FeH3CN3 (P21/c, no. 14) by ML-r²SCAN => r2SCAN band gap before spin-orbit correction 1.9 eV